Rough figures, taken from calculations and perturbed at random

Si2N2O (space group Cmc21), silicon vacancy | approximate HSE06 (remark: v_Si(-3) may not be converged; v_Si(-4) may not be converged; v_Si can rearrange into a lower defect) | thermodynamic -3/-4 level above the valence band 4.28 eV
bixbyite Y2O3, missing O atom | approximate HSE06 | energy of the +2/+1 transition below the conduction band bottom 2.52 eV
ferroelectric orthorhombic HfO2, carbon at an oxygen site next to yttrium on the hafnium site | approximate HSE06 (remark: the host may rearrange around C_O–Y_Hf(+3); the host may rearrange around C_O(+4)) | binding energy (positive if they attract) (C_O(+4) + Y_Hf(-1) → C_O–Y_Hf(+3)) 0.95 eV
HfZrO4 (space group Pc), interstitial Ga diffusion, ordered ferroelectric, charge +1 | approximate HSE06 | migration barrier (along [1 0 0]) 1.25 eV
Al (space group Fm-3m), Ta_Al-V_Al pair, fcc | approximate r2SCAN | migration energy (in all three dimensions) 2.09 eV
sapphire (Al2O3), Ca on the Al site paired with an O vacancy | approximate HSE06 | binding energy (positive if they attract) (Ca_Al(-1) + v_O(+2) → Ca_Al–v_O(+1)) 2.06 eV
zinc-blende GaAs (space group F-43m), O atom occupying an As site next to Si at a Ga site | approximate HSE06 (remark: O_As–Si_Ga(-2) has rearranged away from the named sites) | transition level above valence band (0/-2) 1.3 eV
monoclinic ZrO2, C on the O site paired with La replacing a Zr atom | approximate HSE06 | ε(-1/-3) above the valence band maximum 3.46 eV
α-quartz SiO2, complex of P on the Si site and an O atom at an interstitial site | approximate HSE06 | binding energy for E_F pinned at the conduction band's bottom -0.9 eV
w-AlN, Al monovacancy and Hf at a site normally held by Al on neighbouring sites | approximate HSE06 (remark: v_Al can rearrange into a lower defect) | binding energy (positive if they attract) (Fermi level at the conduction band's bottom) 1.31 eV
InGaZnO4 (space group P2/m), nearest-neighbor pair of a tungsten atom occupying an indium site and nitrogen in place of one oxygen atom, an ordered alloy | approximate HSE06 (remark: N_O–W_In(+7) has rearranged away from the named sites; N_O–W_In(+7) may not be converged; N_O–W_In(+5) is lower with its parts further apart; the host may rearrange around N_O–W_In(+5); N_O–W_In(+5) may not be converged) | +7/+5 transition level relative to the CBM (downward) 2.36 eV
diamond cubic Si, single Mn interstitial adjacent to B occupying one Si site | approximate HSE06 | position of the +1/0 level above the VBM 0.53 eV